Predictions of a model fitted to DFT (not first-principles results):

[ML-r2SCAN+U] Na3CuF6 (Ia-3), (111) surface: ionization potential (IP) = 7.64 eV
[ML-r2SCAN+rVV10 with HSE06 band edges] C15 NdPt2(100) contact on cubic C(100) (remark: this method failed a lab check; 4f levels left out): n-type Schottky barrier height = 4.24 eV
[ML-r2SCANh] Na3LaU2N6 (C2/m): static relative permittivity = 24.8
[ML-r2SCAN with HSE06's shift] amorphous Sb20Ge17Te63 (remark: a learned potential made the glass; this method failed a lab check): predicted band gap energy by the Tauc method = 0.55 eV